Estimated by a model fitted to DFT

P-31m Ta2N(0001) on Pm-3m NdHg(111) was studied in ML-r2SCAN+rVV10, where its work of separation equals 3.32 J/m². Within ML-r2SCAN+rVV10, an orthorhombic LiC (101)/cubic ScF$_3$ (110) stack is found to have a work of separation of 0.42 J/m². Cmcm ZrGe2(010) on R-3m Sr2NBr(10-11) was studied in ML-r2SCAN+rVV10 (remark: this method failed a lab check: work of separation), where its work of separation equals 0.75 J/m². a bcc Nb (110)/cubic LaS (100) stack was studied in ML-r2SCAN+rVV10, where its work of separation equals 1.86 J/m². the Hf (0001)–C49-structured TiSi$_2$ (001) interface was studied in ML-r2SCAN+rVV10 (remark: this method has passed no lab check, and failed one on pairs that react), where its work of separation equals 4.07 J/m². a tetragonal CsAgO (110)/tetragonal HfO$_2$ (101) stack was studied in ML-r2SCAN+rVV10, where its work of separation equals 0.51 J/m². Within ML-r2SCAN+rVV10, a tetragonal CrO$_2$ (110)/Mn5Si3-type Y$_5$Si$_3$ (10-10) stack is found to have a work of separation of 4.01 J/m². Within ML-r2SCAN+rVV10, the TiN (001)–Li$_2$O (111) interface (remark: this method failed a lab check: a work of adhesion's change between two substrates) is found to have a work of separation of 0.86 J/m². a cubic MgRh$_2$O$_4$ (110)/orthorhombic SrZrO$_3$ (001) stack was studied in ML-r2SCAN+rVV10, where its work of separation equals 2.88 J/m². Within ML-r2SCAN+rVV10, the Al$_3$Sc (111)–BaO-terminated BaTiO$_3$ (001) interface (remark: this method failed a lab check: a work of adhesion's change between two substrates) is found to have a work of separation of 0.74 J/m². Within ML-r2SCAN+rVV10, P63/mmc Ta2GaC(0001) on Fm-3m Xe(111) (remark: this method failed a lab check: work of separation) is found to have a work of separation of 0.25 J/m². Within ML-r2SCAN+rVV10, a fcc Pd (111)/tetragonal Mo$_2$B (211) stack is found to have a work of separation of 4.68 J/m². an orthorhombic Ba$_2$PdF$_6$ (100)/monoclinic BiVO$_4$ (11-1) stack was studied in ML-r2SCAN+rVV10, where its work of separation equals 0.66 J/m². Within ML-r2SCAN+rVV10, Pnma CaSnO3(001) on F-43m BP(110) is found to have a work of separation of 2.72 J/m². Within ML-r2SCAN+rVV10, a hexagonal NbAu$_2$ (10-10)/orthorhombic Ag$_2$BaSnS$_4$ (010) stack (remark: this method failed a lab check: work of separation) is found to have a work of separation of 2.28 J/m². a hexagonal Pd$_2$Si (11-21)/B2 TbMg (111) stack was studied in ML-r2SCAN+rVV10, where its work of separation equals 2.85 J/m².